# ML estimates for materials that may not exist

| compound | symmetry | theory | plasma frequency [eV] |
|---|---|---|---|
| ZrTaSb | I4/mmm | ML-r²SCAN | 3.5 |
| CuAgZn6 | P4/mmm | ML-r²SCAN | 8.8 |
| TiNi$_6$Si | P4/mmm | ML-r²SCAN | 2.2 |
| MgNi$_6$In$_5$ | P4/nbm | ML-r²SCAN | 5.8 |
| Sc3CoRe2Sn3 | P-62m | ML-r²SCAN | 2.4 |
| NiAs2O | P21/m | ML-r²SCAN | 2.2 |
| Mg$_{15}$Sc$_3$Zn$_{12}$Ni$_2$Ir | P-3m1 | ML-r²SCAN | 3.8 |
| Ta$_{18}$MnCr$_3$Fe$_{16}$ | P-6 | ML-r²SCAN | 2.4 |
| Sr$_2$Au$_3$Al$_4$Ge | P-4m2 | ML-r²SCAN | 4.7 |
| Mn$_3$Al$_9$Ni$_3$Ir$_{13}$Pt$_6$ | P-1 | ML-r²SCAN | 2.6 |
| Sc$_6$GaBi$_2$Se$_3$ | C2/m | ML-r²SCAN | 2.8 |
| Mg$_6$MnRh$_5$ | Cmmm | ML-r²SCAN | 4.4 |
| BaSr$_3$Fe$_2$ | C2/m | ML-r²SCAN | 1.5 |
| Hf$_2$Rh$_6$B | Fm-3m | ML-r²SCAN | 4.5 |
| PrPtGa | Pnma | ML-r²SCAN | 3.4 |
| Sc$_3$Zn$_5$Ni$_{19}$Ir$_7$ | Pm-3m | ML-r²SCAN | 2.9 |
| CaBaCu$_2$ | P2$_1$/m | ML-r²SCAN | 3.2 |
| Cu$_4$ZnAl | P4/nmm | ML-r²SCAN | 8.5 |
| Y4Tl2InGaTe6 | Pnnm | ML-r2SCAN+rVV10 | 1.5 |
| Sm15Ge9As6Pt4Rh6 | Cmcm | ML-r²SCAN | 1.9 |
| La$_4$Cu$_2$Au$_5$ | P2/m | ML-r²SCAN | 3.5 |
| CrLi$_9$Ir$_2$ | P4/mmm | ML-r²SCAN | 3.5 |
| CsTlPb | Cm | ML-r²SCAN | 2.8 |
| Zr$_3$Sc$_8$TiTe$_4$Se | P-6m2 | ML-r²SCAN | 1.9 |